triclinic BaZnAs2O7 in P-1, triclinic, at a temperature of 300 K
functional: ML-r²SCAN
κ-weighted median phonon speed: 2.2 km/s

hexagonal Mo2Se3O in P-6m2, hexagonal, at a temperature of 300 K
functional: ML-r2SCAN+rVV10
κ-weighted median phonon speed: 3.0 km/s

trigonal Al2Ag2O7 in P-3m1, trigonal, at a temperature of 300 K
functional: ML-r2SCAN+U
κ-weighted median phonon speed: 3.5 km/s

trigonal RbSiS3 in P-31m, trigonal, at a temperature of 300 K
functional: ML-r2SCAN+rVV10
κ-weighted median phonon speed: 2.2 km/s

Y2Zr7Pa7Mo9O49 in P-31c, at 300 K
functional: ML-r2SCAN+U
κ-weighted median phonon speed: 2.9 km/s

Ce2ScCoTc2O9 in R3, at 300 K
functional: ML-r2SCAN+U
κ-weighted median phonon speed: 3.1 km/s

triclinic Y4MnSi3O14 in P1, triclinic, at a temperature of 300 K
functional: ML-r2SCAN+U
κ-weighted median phonon speed: 3.5 km/s

rhombohedral Tb4S3O3 in R-3m, rhombohedral, at a temperature of 300 K
functional: ML-r²SCAN
κ-weighted median phonon speed: 2.5 km/s